Approximate values from a learned model (not first-principles results):

Cl9Er2F18Nb6Rb7 (P-1, triclinic); ML-DFT-HSE06 (remark: 4f levels left out); estimated band gap: 2.05 eV
CuLi2Mg6 (P-62m, hexagonal); ML-DFT-r2SCAN; estimated band gap: 0.00 eV
V3B2/c-BN (001) interface; ML-r²SCAN with HSE06 band edges (remark: this method failed a lab check); electron Schottky barrier: 3.07 eV
Ca3Ge2 (P4/mbm, tetragonal), (110) facet; ML-DFT-PBEsol; work function φ: 2.67 eV
non-crystalline 71.8TeO2-28.2La2O3 (mol%); ML-r²SCAN+rVV10 (remark: a learned potential made the glass); mass density ρm: 5.69 g/cm^3
Sb2Se10TaV (Pnma, orthorhombic), Va_V^{×}, V-rich limit; ML-r²SCAN+U; formation energy E_f: 3.99 eV
non-crystalline 80.2HfO2-19.8B2O3 (mol%); ML-DFT-r2SCAN (remark: a learned potential made the glass); low-frequency dielectric constant: 13.9
FeV2Te2O10 (P-1); ML-DFT-r2SCAN (remark: without LO-TO splitting); highest phonon wavenumber at q = 0 (without LO–TO splitting): 868 cm-1
Mg6As3P (P42/nmc); ML-r²SCAN+rVV10; estimated band gap: 1.69 eV
non-crystalline Sb34Te60Se6; ML-r²SCAN+rVV10 (remark: a learned potential made the glass); modulus of elasticity in tension: 20.6 GPa
BeCdO2 (Pna2_1, orthorhombic); ML-DFT-r2SCAN (remark: without LO-TO splitting); highest phonon wavenumber at q = 0 (without LO–TO splitting): 771 cm-1
Li2BeC3 (Pmma), (100) surface; ML-DFT-r2SCAN; work function φ: 2.48 eV
Y5C2Br9 (Pnma); ML-r²SCAN+rVV10; formation energy: -1.81 eV atom⁻¹
Sc2Te2Se (P-3m1), Se migration by the vacancy mechanism, charge: -2, path: the easiest; ML-HSE06 on a learned potential's paths; E_mig: 2.07 eV
Ag2FeSe4Si (Pmn2_1, orthorhombic), (010) facet; ML-r²SCAN+rVV10; valence band maximum below the vacuum level: 5.12 eV
VIr3 (100) (Pm-3m)/ThOTe (001) (P4/nmm) contact; ML-r²SCAN+rVV10 with HSE06 band edges (remark: this method failed a lab check); electron Schottky barrier: -0.21 eV